# Surrogate-model predictions for possibly hypothetical materials (not simulated directly)

- zirconium silicate (ZrSiO₄) (I4₁/a), missing zirconium atom: ML-r²SCAN with HSE06 band edges (remark: further charges may be stable) (1+/0) donor level above the valence band 1.2 eV
- HfGe–β-Ga₂O₃(2̄01) interface: ML-r²SCAN with HSE06 band edges (remark: this method failed a lab check) Ec − EF at the interface -0.2 eV